These calculated values have been blurred a little, so none is exact

{"compound": "rutile SnO2", "system": "N atom occupying an O site", "method": "approximate HSE06", "remark": "N_O(+5) can rearrange into a lower defect; N_O(+5) may not be converged; N_O(+4) may not be converged; the host may rearrange around N_O(+4); the host may rearrange around N_O(+5)", "+5/+4 level below the conduction band minimum [eV]": 2.48}